## Bi2Ga2Y (No. 129)
ML-r2SCAN results
ε″ (interband, 3 eV): 18

## film of TlBr (110) on CaMg2Bi2 (0001)
ML-r²SCAN+rVV10 results
shortest interfacial contact distance: 2.6 Å

## C10H9N3O2 (P-1)
ML-r²SCAN+rVV10 results
predicted logarithmic volume derivative of the minimum direct bandgap: 1.1 eV

## BeZn2O3 (No. 44)
ML-r2SCAN results
phonon free energy Fph(298 K): 53 meV/atom

## ZnHoPO4(001) (No. 4)
ML-r2SCAN results
remark: 4f levels left out
predicted surface band gap: 2.9 eV

## MgBi2O4 (No. 156)
ML-r²SCAN+rVV10 results
phonon free energy Fph(50 K): 53 meV/atom

## Nd6Mg4Co9Ge2Ru15 (No. 8)
ML-r2SCAN results
maximum plasma energy ħω_p: 2.9 eV

## Mg2Co9Cu2Rh9S2 (P-62m)
ML-r2SCAN results
ΔEf with SOC: -0.2 eV atom⁻¹

## SnCuCo2ZrO9 (No. 2)
ML-r²SCAN+U results
ferromagnetic stabilization energy relative to the lowest competing magnetic order: -5 meV per magnetic atom

## PbSi2O5 (No. 31), T = 300 K
ML-r2SCAN results
percentage contribution of four-phonon processes to the scattering of heat-carrying phonons: 15

## CrAl2O5 (No. 63)
ML-r²SCAN+U results
separation between the lowest conduction band and the next one of the same spin: 0.0 eV

## La6P2TeS3 (No. 12)
ML-r2SCAN results
ε″ (interband, 5 eV): 6.5

## AuIrPr2 (No. 123)
ML-r2SCAN results
energy of the lowest-lying plasmon: 11 eV

## Si2La3 (No. 162)
ML-r²SCAN+rVV10 results
ε″ (interband, 2 eV): 17

## BiMg2Ba2AsO (No. 107), T = 300 K
ML-r²SCAN+rVV10 results
κL at 100 nm grain size: 2.3 W m-1 K-1

## In(BF4)3 (P63/m)
ML-r²SCAN with spin–orbit coupling results
coefficient α of the SOC-induced valence-band spin splitting: 0.000 eV Å